Estimated by a model fitted to DFT

[estimated r2SCAN+rVV10] calcium(001)/lanthanum oxychloride (001) stack (remark: this method failed a lab check: a work of adhesion's change between two substrates): work of separation = 0.45 J/m^2
[estimated r2SCAN+rVV10] Im-3m Cs(100) on P4/mmm NbRu(110): work of separation = 0.82 J/m^2
[estimated r2SCAN+rVV10] thulium(0001)/Ti2Se(010) interface: work of separation = 3.1 J/m^2
[estimated r2SCAN+rVV10] P63/mmc V2AlC(0001) on Cmcm BaCu4S3(010) (remark: this method failed a lab check: work of separation): work of separation = 2.46 J/m^2
[estimated r2SCAN+rVV10] Pt2Ge(10-11)/tin(100) interface: work of separation = 2.36 J/m^2
[estimated r2SCAN+rVV10] Co2MnGa(110)/strontium pyroniobate (010) interface (remark: this method failed a lab check: work of separation): work of separation = 1.27 J/m^2
[estimated r2SCAN+rVV10] Cr5B3(001)/lithium(100) interface: work of separation = 2.54 J/m^2
[estimated r2SCAN+rVV10] Pt3Te4(0001)/titanium(III) oxide (0001) interface: work of separation = 1.38 J/m^2